Surrogate-model predictions

| Compound | Symmetry | Case | Theory | Result |
|---|---|---|---|---|
| monoclinic HfO₂ | - | (Lu_{Hf}–Mg_{Hf}) defect complex | ML-predicted DFT-HSE06 | association energy ((Lu_{Hf}-Mg_{Hf})⁰ formed from Lu_{Hf}⁻ + Mg_{Hf}⁺, > 0 is attractive) 0.74 eV |
| HfZrO4 | Pc | Y on Zr's site next to interstitial Na, an ordered alloy | estimated DFT-HSE06 | association energy (Fermi level at the conduction band minimum, > 0 is attractive) 0.1 eV |
| wurtzite AlN | P63mc | P on N's site next to Sn on Al's site | ML-predicted DFT-HSE06 | association energy (neutral pair from neutral constituents, > 0 is attractive) 0.61 eV |
| hexagonal GaN | - | (As_{N}–Lu_{Ga}) defect complex | surrogate DFT-HSE06 | association energy ((As_{N}-Lu_{Ga})⁺ formed from As_{N}⁺ + Lu_{Ga}⁰, > 0 is attractive) -0.15 eV |